# Learned estimates of DFT results for known or invented materials

Q: What does ML-r2SCAN with HSE06 band edges give for a WIr3 contact to ZnS(110) (remark: this method failed a lab check)?
A: The electron barrier is 1.32 eV.

Task: estimate the ML-r2SCAN+rVV10 with HSE06 band edges result for a samarium-for-hafnium substitution in HfSe2 (P-3m1) (remark: further charges may be stable; 4f levels left out).
Answer: transition level above valence band (0/-1) 0.00 eV

Task: estimate the ML-DFT-r2SCAN result for a-SiO2/(Sm,Ta)Ox/a-HfO2 (Sm:Ta = 75:25 in the interlayer) (remark: a learned potential made the glass; this method failed a lab check; the HfO2 is largely crystalline).
Answer: threshold shift -0.357 V

Task: estimate the ML-r2SCAN+rVV10 result for PbSbS2Cl (P2_1/m).
Answer: hole mass 0.63 m_e

Task: estimate the ML-DFT-r2SCAN result for a Sc contact to 4H-SiC(000-1).
Answer: interface energy -0.87 J/m²

Task: estimate the ML-DFT-HSE06 result for CaTiF6 (R-3).
Answer: electronic permittivity 2.05

Task: estimate the ML-r2SCAN+rVV10 result for amorphous Hf79Sn15Ba6 oxide (remark: a learned potential made the glass).
Answer: density 8.68 g/cm³

Task: estimate the ML model of a dielectric-dependent hybrid + SOC result for an AgTa0.5Nb0.5O3/K0.5Na0.5NbO3 heterostructure on a (001) KTaO3 substrate (remark: this method failed a lab check).
Answer: electron barrier from the first layer into the second -0.26 eV

Task: estimate the ML-DFT-HSE06 result for NaLiBiSbSe4 (P2/m).
Answer: electronic permittivity 10.4

Q: What does ML-DFT-r2SCAN give for the (001) surface of AlZn2CoCu4 (Pmma)?
A: The work function is 4.58 eV.

Task: estimate the ML-DFT-HSE06 result for S-Te-As glass (22 at.% Te and 13 at.% As, balance S) (remark: a learned potential made the glass).
Answer: estimated gap without tail states 1.98 eV

Q: What does ML-r2SCAN+rVV10 with HSE06 band edges give for Ca2V2O7(001) [P-1] on top of Ag2ZnSnS4(110) [I-42m]?
A: The valence offset (film less substrate) is -2.59 eV.